# Neural-network predictions

compound & symmetry & case & functional & remark & result \\
\hline
amorphous titanium tantalum oxide (Ta/(Ti+Ta) = 0.18) & - & - & ML-r2SCAN with HSE06's shift & a learned potential made the glass; this method failed a lab check & estimated Tauc gap 4.1 eV \\
amorphous SiO$_2$–HfO$_2$ dielectric stack incorporating a layer of Ce–La–O with cation fractions of 50% Ce and 50% La & - & - & ML-r2SCAN meta-GGA & a learned potential made the glass; this method failed a lab check; the HfO2 is largely crystalline & ΔVt -0.54 V \\
CaScAgTe2Se & Cmcm, orthorhombic & - & ML-HSE06 hybrid DFT & - & clamped-ion dielectric permittivity ε(∞) 9 \\
amorphous silicon aluminum yttrium oxide (Al/(Si+Al+Y) = 0.15, Y/(Si+Al+Y) = 0.07) & - & - & ML-HSE06 hybrid DFT & a learned potential made the glass & estimated E$_{gap}$ (incl. tail states) 6.0 eV \\
BaRhSO$_6$ & Cc & - & ML-r2SCAN meta-GGA & without LO-TO splitting & highest optical phonon frequency at Γ 977 1/cm \\
RbTl(SH)2 & I4/m & - & ML-r2SCAN meta-GGA & - & CBM effective mass 0.4 mₑ \\
ScAlReB$_2$Ir$_3$ & R$\bar{3}$m & - & ML-r2SCAN meta-GGA & - & ΔE$_f$ -0.6 eV atom⁻¹ \\
RbScSnO$_4$ & Pm & (1 1 5) surface & ML-r2SCAN meta-GGA & - & E$_{surf}$ 0.8 J/m² \\
NaY$_3$SiB$_4$O$_{13}$ & P2/m & (1 0 0) surface & ML-RPBE & - & RPBE-calculated carbon adsorption energy ΔE_C* 4.8 eV \\
R3m MoS2(0001) on Fm-3m TiC(100) & - & - & ML-r2SCAN+rVV10 & this method failed a lab check & work of separation per unit area 0.5 J/m² \\
Sc$_2$MnGa$_{10}$MoRh & Fm$\bar{3}$m & - & ML-r2SCAN meta-GGA & - & ΔE$_f$ -0.4 eV atom⁻¹ \\
V$_3$RhSi$_2$ & Pnma & - & ML-r2SCAN meta-GGA & - & estimated electronic band gap 0.0 eV \\
Ba$_8$NaTlPd$_7$Au & P4/mmm & - & ML-r2SCAN meta-GGA & - & estimated electronic band gap 0.0 eV \\
ZnGeN$_2$ & Pna2$_1$ & Ge$_{\mathrm{Zn}}$ defect & ML-r2SCAN with HSE06 band edges & further charges may be stable & ε(0/+1) − E$_v$ 3.0 eV \\
LaAu3 & C2/c & - & ML-r2SCAN meta-GGA & - & bulk elastic modulus 91 GPa \\
a-Ge–As–Se (36 at.% Ge, 16 at.% As and 48 at.% Se) & - & - & ML-r2SCAN+D3 & a learned potential made the glass & E$_{form}$ -0.1 eV atom⁻¹ \\
amorphous tantalum lanthanum hafnium barium oxide (La/(Ta+La+Hf+Ba) = 0.35, Hf/(Ta+La+Hf+Ba) = 0.07, Ba/(Ta+La+Hf+Ba) = 0.04) & - & - & ML-r2SCAN+rVV10 & a learned potential made the glass & E$_{form}$ -3.4 eV atom⁻¹ \\
RbErMgBr$_6$ & P312 & - & ML-r2SCAN+rVV10 & - & effective hole mass 5 mₑ \\
Cr & Im-3m & dilute Au solute & ML-r2SCAN meta-GGA & - & ΔH$_{sol}$ (elemental solute reference) 1.0 eV \\
FeCo$_4$B$_3$ & I4/mcm & - & ML-r2SCAN meta-GGA & - & ω$_p$ 3.5 eV \\
Hf5GeP3 & P63/mcm & - & ML-r2SCAN meta-GGA & - & bulk elastic modulus 158 GPa \\
LaYScNiS$_4$ & P2$_1$/m & - & ML-r2SCAN meta-GGA & - & ω$_p$ 1.5 eV \\
ScAl$_3$(110)/tetragonal PbTiO$_3$(210) & - & - & ML-r2SCAN+rVV10 with HSE06 band edges & this method failed a lab check & Schottky barrier to the conduction band 0.4 eV \\
Cd$_2$SSe & P$\bar{4}$m2 & - & ML-r2SCAN+rVV10 & - & orientation-averaged linear expansion coefficient α(300 K) 3 ppm/°C \\
S$_{18}$H$_{15}$ClO$_4$ & P2$_1$ & - & ML-r2SCAN+rVV10 & - & CBM effective mass 7 mₑ \\
Hg$_2$BeS$_3$ & Cmc2$_1$ & S$_{\mathrm{Hg}}$ defect & ML-DD-RSH-CAM & further charges may be stable & ε(0/+1) − E$_v$ 0.8 eV \\
Ag$_3$Mg$_2$TaO$_6$ & C2/m & - & ML-r2SCAN meta-GGA & - & CBM effective mass 0.6 mₑ \\
a-Fe–As–Se (25 at.% Fe, 21 at.% As and 54 at.% Se) & - & - & ML-r2SCAN+rVV10 & a learned potential made the glass & Young's modulus 26 GPa \\
NiSO$_4$ & Cmcm & - & ML-r2SCAN0 & - & ΔE$_f$ -1.5 eV atom⁻¹ \\
CaAgSeI & R$\bar{3}$m & - & ML-r2SCAN+rVV10 & - & effective hole mass 1.7 mₑ \\
Li7SnPtS7 & P4/mmm & (001) surface & ML-r2SCAN+rVV10 & - & electron work function 4.9 eV \\
LuZr$_2$TaClC$_3$ & P$\bar{6}$m2 & (0001) surface & ML-r2SCAN meta-GGA & - & E$_{surf}$ 0.4 J/m² \\